formula, symmetry, theory, absorptance averaged over the solar spectrum in the opaque limit [%]
orthorhombic Co2Sn, "Pnma, #62", ML-DFT (r2SCAN), 41.9
cubic Rb4NaV3F12, "Im-3m, #229", ML-DFT (r2SCAN), 85.0